Machine-learning estimates, not calculations

β-Ga2O3, Cl-on-O substitution with substitutional Mn on the Ga site as its nearest neighbour; ML-predicted HSE06 (remark: shallow levels aren't counted); +2/+1 thermodynamic level (from VBM): 1.09 eV